# Properties predicted by machine learning for known or invented materials

ML-r²SCAN+U predicts that Na3Co(CO3)(AsO4) (#4) (remark: without LO-TO splitting) has a highest zone-center phonon frequency of 1465 cm-1.
ML-r²SCAN predicts that YZnSb (F-43m) (remark: without LO-TO splitting) has a highest zone-center phonon frequency of 157 cm-1.
ML-r²SCAN gives Cu21Ge2Si6 (Fm-3m) (remark: without LO-TO splitting) a highest zone-center phonon frequency of 346 cm-1.
ML-r²SCAN gives SrZnB2O5 (P-1) (remark: without LO-TO splitting) a highest zone-center phonon frequency of 1447 cm-1.
ML-r²SCAN predicts that VP3Rh2O13 (#5) (remark: without LO-TO splitting) has a highest zone-center phonon frequency of 1150 cm-1.
ML-r²SCAN gives CaTh (#63) (remark: without LO-TO splitting) a highest zone-center phonon frequency of 163 cm-1.
ML-r²SCAN+rVV10 predicts that La(OH)2Cl (#62) (remark: without LO-TO splitting) has a highest zone-center phonon frequency of 3775 cm-1.
ML-r²SCAN+rVV10 predicts that Ca3N2 (#62) (remark: without LO-TO splitting) has a highest zone-center phonon frequency of 501 cm-1.
ML-r²SCAN gives BaHoO(BO3) (#14) (remark: without LO-TO splitting) a highest zone-center phonon frequency of 1329 cm-1.
ML-r²SCAN+rVV10 gives BaAg2SiSe2O2 (#5) (remark: without LO-TO splitting) a highest zone-center phonon frequency of 907 cm-1.
ML-r²SCAN gives Cr3Si-type Ti3Pt (remark: without LO-TO splitting) a highest zone-center phonon frequency of 319 cm-1.
ML-r²SCAN gives Sc3Pd4Ge4 (#71) (remark: without LO-TO splitting) a highest zone-center phonon frequency of 277 cm-1.
ML-r²SCAN+U+rVV10 gives Rb3Mn4V6Cl23 (#149) (remark: without LO-TO splitting) a highest zone-center phonon frequency of 319 cm-1.
ML-r²SCAN predicts that MgTi5O11 (#36) (remark: without LO-TO splitting) has a highest zone-center phonon frequency of 853 cm-1.
ML-r²SCAN predicts that Li15Sc5As4N6 (#143) (remark: without LO-TO splitting) has a highest zone-center phonon frequency of 712 cm-1.
ML-r²SCAN0 predicts that Am3H9IrF3 (#123) (remark: without LO-TO splitting) has a highest zone-center phonon frequency of 2059 cm-1.
ML-HSE06 predicts that Nd2MgPtO6 (#14) (remark: without LO-TO splitting) has a highest zone-center phonon frequency of 678 cm-1.
ML-r²SCAN predicts that Zn4Si2O7F2 (P21/c) (remark: without LO-TO splitting) has a highest zone-center phonon frequency of 1044 cm-1.
ML-r²SCAN gives PH17C11N5 (#142) (remark: without LO-TO splitting) a highest zone-center phonon frequency of 3334 cm-1.
ML-r²SCAN+rVV10 predicts that Na2BaSiO4 (#62) (remark: without LO-TO splitting) has a highest zone-center phonon frequency of 951 cm-1.
ML-r²SCAN+U predicts that GeTa2O7 (#216) (remark: without LO-TO splitting) has a highest zone-center phonon frequency of 1007 cm-1.
ML-r²SCAN predicts that ScW2C3 (#194) (remark: without LO-TO splitting) has a highest zone-center phonon frequency of 770 cm-1.
ML-r²SCAN predicts that K4La3LuW8O32 (#15) (remark: without LO-TO splitting) has a highest zone-center phonon frequency of 959 cm-1.
ML-r²SCAN+U gives Sr6La3Mo2AsO18 (#2) (remark: without LO-TO splitting) a highest zone-center phonon frequency of 795 cm-1.